Estimates for ideal, clean interfaces

Within estimated r2SCAN+rVV10, a P63/mmc Sr(0001)/Fm-3m K2S(110) stack (remark: this method failed a lab check: work of separation) is found to have a work of separation of 0.5 J m⁻². a P6322 Ni3N(0001)/R-3m Pt2Te3(0001) stack was studied in estimated r2SCAN+rVV10, where its work of separation equals 2 J m⁻². a Pm-3m CuAu3(111)/I41/amd YSi2(001) stack was studied in estimated r2SCAN+rVV10, where its work of separation equals 2.3 J m⁻². Within estimated r2SCAN+rVV10, P4/mmm CoPt(101) on P4/nmm SnO(001) (remark: this method failed a lab check: work of separation) is found to have a work of separation of 1.8 J m⁻². P-3m1 MgCl2(0001) on P4/nmm BaHCl(001) was studied in estimated r2SCAN+rVV10, where its work of separation equals 0.2 J m⁻². Pnma MoO3(100) on I-42d CuBSe2(101) was studied in estimated r2SCAN+rVV10, where its work of separation equals 0.6 J m⁻². Within estimated r2SCAN+rVV10, a Pnma SrRuO3(010)/I-4 ZnIn2Se4(001) stack (remark: this method failed a lab check: work of separation) is found to have a work of separation of 1.6 J m⁻². an Immm Ti3B4(001)/Pnma HfSi(001) stack was studied in estimated r2SCAN+rVV10, where its work of separation equals 3.1 J m⁻². an Im-3m Mo(100)/P-3m1 TiTe2(0001) stack was studied in estimated r2SCAN+rVV10, where its work of separation equals 2.3 J m⁻². a P63/mmc Co(0001)/I4/mcm Fe2B(001) stack was studied in estimated r2SCAN+rVV10, where its work of separation equals 5 J m⁻². Within estimated r2SCAN+rVV10, a P4/nmm TaMoN(001)/Fd-3m PrMg2(100) stack is found to have a work of separation of 2 J m⁻². Within estimated r2SCAN+rVV10, a R3m MoS2(0001)/P3221 CaIr2P2(0001) stack is found to have a work of separation of 0.8 J m⁻². Within estimated r2SCAN+rVV10, an Im-3m Li(111)/I-42m V3S(110) stack is found to have a work of separation of 1.7 J m⁻². a P4/mbm Mo3B2(100)/P-6m2 NbN(10-11) stack was studied in estimated r2SCAN+rVV10, where its work of separation equals 4.3 J m⁻². Within estimated r2SCAN+rVV10, a Fd-3m LuRh2(111)/P-1 CaGe2O5(010) stack (remark: this method failed a lab check: work of separation) is found to have a work of separation of 1.8 J m⁻². an I-42d CuGaSe2(110)/F-43m CdTe(110) stack was studied in estimated r2SCAN+rVV10, where its work of separation equals 0.2 J m⁻².